Estimates for ideal, clean interfaces

compound  functional  remark  work of separation W_sep [J m⁻²]
LaMg3 (111) (Fm-3m)/Ir (111) (Fm-3m) stack  estimated r2SCAN+rVV10  -  3.85
Pd4S (001) (P-421c)/Hf2Si (101) (I4/mcm) stack  estimated r2SCAN+rVV10  -  5.04
Nb3S4 (11-20) (P63/m)/HfH2 (101) (I4/mmm) stack  estimated r2SCAN+rVV10  -  1.47
P42/mnm MnF2(100) on R-3c TeO3(0001)  estimated r2SCAN+rVV10  -  1.04
RbF (100) (Fm-3m)/AlInN2 (110) (Pmc21) [wurtzite (10-10)] stack  estimated r2SCAN+rVV10  -  0.84
AgAlTe2 (110) (I-42d)/AlNbO4 (20-1) (C2/m) stack  estimated r2SCAN+rVV10  -  0.63
HfGe2 (010) (Cmcm)/Cr5B3 (101) (I4/mcm) stack  estimated r2SCAN+rVV10  -  4.1
Cr5B3 (112) (I4/mcm)/CdCN2 (11-20) (R-3m) stack  estimated r2SCAN+rVV10  this method failed a lab check: work of separation  2.11
R-3m SrCN2(11-20) on I-42d MgGeP2(101)  estimated r2SCAN+rVV10  -  1.18
In (110) (I4/mmm)/NaCl (110) (Fm-3m) stack  estimated r2SCAN+rVV10  this method failed a lab check: work of separation  0.28
Pnma MoGe2(001) on Cmcm SrSn(111)  estimated r2SCAN+rVV10  -  1.98
Th (111) (Fm-3m)/BaCO3 (001) (Pnma) stack  estimated r2SCAN+rVV10  this method failed a lab check: work of separation  0.78
RbO (011) (Immm)/SnNb2O6 (100) (C2/c) stack  estimated r2SCAN+rVV10  -  0.43
Co2B (101) (I4/mcm)/CaNb2O4 (011) (Pbcm) stack  estimated r2SCAN+rVV10  this method failed a lab check: work of separation  2.67
Pm-3m BaNbO3(111) on Im-3m Na(111)  estimated r2SCAN+rVV10  -  1.08
MoO2 (101) (P42/mnm)/Ta6S (001) (C2/c) stack  estimated r2SCAN+rVV10  -  3.86
Pnnm CuSe2(010) on C2/m CuAl(001)  estimated r2SCAN+rVV10  -  1.7
TaNi2 (001) (I4/mmm)/NdScO3 (100) (Pnma) stack  estimated r2SCAN+rVV10  this method failed a lab check: work of separation  2.01
Fm-3m TiC(100) on F-43m ZnSe(110)  estimated r2SCAN+rVV10  this method failed a lab check: work of separation  0.5
FeRh (100) (Pm-3m)/WN (10-10) (P-6m2) stack  estimated r2SCAN+rVV10  -  4.55
W5Si3 (110) (I4/mcm)/Nb3S4 (10-10) (P63/m) stack  estimated r2SCAN+rVV10  -  2.08
PtSe2 (0001) (P-3m1)/Cs2PtCl6 (111) (Fm-3m) stack  estimated r2SCAN+rVV10  this method failed a lab check: work of separation  0.3
P-3m1 HfS2(0001) on R-3m KPrTe2(0001)  estimated r2SCAN+rVV10  -  0.35
Cd (0001)–ZrO2 (001) (baddeleyite structure) interface  estimated r2SCAN+rVV10  this method failed a lab check: a work of adhesion's change between two substrates  0.51